Estimated by a model fitted to DFT

Crystal, Method, Remark, W_sep [J m⁻²]
monoclinic Nb₆C₅(110)/hexagonal CdS(101̄0), estimated r2SCAN+rVV10, this method failed a lab check: work of separation, 1.83